- zinc tungstate (010)/polonium dioxide (111): ML-r2SCAN+rVV10 interfacial dipole energy 0.62 eV
- lithium oxide (111)/orthorhombic Sm2O2Te(021): ML-r2SCAN+rVV10 interfacial dipole energy -1.31 eV
- C2/c Ta2O5(100) on Pmc21 BInN2(010) [wurtzite (10-10)]: ML-r2SCAN+rVV10 interfacial dipole energy 1.07 eV
- R-3m RbHoS2(10-11) on C2/m In2Si2O7(010): ML-r2SCAN+rVV10 interfacial dipole energy -1.48 eV
- potassium(110)/chromia(0001): ML-r2SCAN+rVV10 interfacial dipole energy -0.77 eV
- Sr3BiN(110)/hexagonal cadmium sulfide (10-10): ML-r2SCAN+rVV10 interfacial dipole energy -2.78 eV
- AlGaN2(010) [wurtzite (10-10)]/vanadium pentoxide (001), coincidence cell 2: ML-r2SCAN+rVV10 interfacial dipole energy -1.30 eV
- Im-3m K(110) on R-3c LaAlO3(11-20): ML-r2SCAN+rVV10 interfacial dipole energy -0.60 eV